# Predictions of a model fitted to DFT for known or invented materials (not calculations)

With ML-r2SCAN+rVV10, we obtain for I4/mmm In(110) on P42/mnm SnO2(110) a shortest distance across of 2.20 Å.
With ML-r2SCAN+rVV10, we obtain for Pm-3m Rb3AuO(110) on P42/mmc PtS(110) a shortest distance across of 2.42 Å.
With ML-r2SCAN+rVV10, we obtain for tetragonal CuInS<sub>2</sub>(110) on a cubic BaSnO<sub>3</sub>(110) substrate, coincidence cell 2 a shortest distance across of 2.10 Å.
Calculations on orthorhombic Ni<sub>3</sub>B(010) on a rhombohedral Ni<sub>3</sub>Se<sub>2</sub>(10-11) substrate with ML-r2SCAN+rVV10 yield a shortest distance across of 2.19 Å.
Calculations on α-Al(111) on a cubic GaAs(100) substrate with ML-r2SCAN+rVV10 yield a shortest distance across of 2.50 Å.
Calculations on orthorhombic P(010) on a WC-type ZrTe(10-11) substrate with ML-r2SCAN+rVV10 yield a shortest distance across of 2.58 Å.
Calculations on cubic LiBr(110) on a cubic La<sub>2</sub>Hf<sub>2</sub>O<sub>7</sub>(110) substrate with ML-r2SCAN+rVV10 yield a shortest distance across of 1.84 Å.
With ML-r2SCAN+rVV10, we obtain for rhombohedral LaCuO<sub>2</sub>(01-12) on a delafossite PtCoO<sub>2</sub>(01-12) substrate, coincidence cell 4 a shortest distance across of 1.95 Å.
With ML-r2SCAN+rVV10, we obtain for P42/nmc HfO2(101) on Fm-3m Cs2PtCl6(100), fit 2 a shortest distance across of 2.88 Å.
With ML-r2SCAN+rVV10, we obtain for fcc Pt(100) on an α-W(110) substrate a shortest distance across of 2.59 Å.
Calculations on cubic Laves phase YNi<sub>2</sub>(100) on a delafossite PtCoO<sub>2</sub>(01-12) substrate with ML-r2SCAN+rVV10 yield a shortest distance across of 1.96 Å.
Calculations on TiSi<sub>2</sub>(111) (Fddd) on a tetragonal InGaAs<sub>2</sub>(100) [zincblende (110)] substrate with ML-r2SCAN+rVV10 yield a shortest distance across of 2.33 Å.
With ML-r2SCAN+rVV10, we obtain for cubic ZrN(100) on an α-CdP<sub>2</sub>(100) substrate a shortest distance across of 2.60 Å.
With ML-r2SCAN+rVV10, we obtain for hexagonal HfB<sub>2</sub>(0001) on an ilmenite-type CaSnO<sub>3</sub>(01-12) substrate a shortest distance across of 2.06 Å.
Calculations on face-centered cubic Ag(110) on a SiC(111)A (F-43m) substrate, coincidence cell 4 with ML-r2SCAN+rVV10 yield a shortest distance across of 2.21 Å.
With ML-r2SCAN+rVV10, we obtain for bcc K(110) on a tetragonal InGaSb<sub>2</sub>(100) [zincblende (110)] substrate a shortest distance across of 3.30 Å.
Calculations on orthorhombic TaNi<sub>3</sub>(010) on a hexagonal Tm(10-10) substrate with ML-r2SCAN+rVV10 yield a shortest distance across of 2.49 Å.
Calculations on tetragonal Zr<sub>3</sub>Si(100) on a tetragonal ZnGeP<sub>2</sub>(100) substrate with ML-r2SCAN+rVV10 yield a shortest distance across of 2.44 Å.
Calculations on P63/mmc PtSb(10-10) on Pnma CaZrO3(001) with ML-r2SCAN+rVV10 yield a shortest distance across of 2.07 Å.
Calculations on cubic RuSi(110) on a rhombohedral Ga<sub>2</sub>O<sub>3</sub>(10-11) substrate with ML-r2SCAN+rVV10 yield a shortest distance across of 1.66 Å.
With ML-r2SCAN+rVV10, we obtain for P-43m Cu3TaS4(110) on P4mm BaTiO3(110) a shortest distance across of 1.89 Å.
Calculations on tetragonal SnF<sub>4</sub>(001) on an orthorhombic PtF<sub>4</sub>(100) substrate with ML-r2SCAN+rVV10 yield a shortest distance across of 2.36 Å.
Calculations on tetragonal ZrAl<sub>3</sub>(001) on a cubic SrHg(100) substrate with ML-r2SCAN+rVV10 yield a shortest distance across of 2.78 Å.
Calculations on tetragonal HfSiS(001) on a cubic PrN(100) substrate with ML-r2SCAN+rVV10 yield a shortest distance across of 3.18 Å.